YCe<sub>2</sub>Tl<sub>3</sub>S<sub>6</sub> (space group C2/m) by ML-r²SCAN+rVV10 => electron effective mass m* 6.5 m_0
CrInSbF<sub>6</sub> (space group P1) by ML-r²SCAN+U+rVV10 => electron effective mass m* 1.32 m_0